README: all listed values are machine-learned estimates of what the stated method would give and should not be cited as calculations or measurements. Some random noise has been added.

Q: What is the ML-estimated r2SCAN relaxed adhesion energy (work per area to split the interface, minimized over which surface keeps the impurity) for an interface holding 4.8 atoms/nm² of B between CuAu(101) and rhombohedral oxyfluoride-type YOF(0001) (remark: not checked against measurements)? A: 0.3 J/m².
Note on Ta(110) on Nb2O5(111) (B-type pentoxide structure) with 11.9 atoms of C per square nanometre trapped beneath the film (remark: not checked against measurements): work of separation with ML-estimated r2SCAN is 0.2 J/m2.
Modelling Ni on the Ge sublattice directly beside W substituting for Ge in germanium with ML-estimated HSE06, one finds that the defect-pair binding energy (all species neutral, positive for attraction) is about 0.8 eV.
For the relaxed work of separation (cost per unit area of detaching the film, with the impurity on the more favourable face) for the RuAl(110)/SrHfO3(001) (orthorhombic perovskite structure) boundary decorated with an amount of H equivalent to 0.44 ML (remark: not checked against measurements), the ML-estimated r2SCAN value is about 1.0 J/m2.
Based on ML-estimated HSE06, the neutral-pair binding energy for one O atom in an interstitial position immediately neighbouring a single Ag interstitial in SiGe, ordered as zinc blende (the real alloy is random) is estimated at 0.6 eV.
At the ML-estimated r2SCAN level, the best-site segregation energy (interface minus semiconductor interior) for one Zr atom in an interstitial position in the interfacial region of Zr5Si3/Si(111) (remark: an idealized interface) is -2.24 eV.
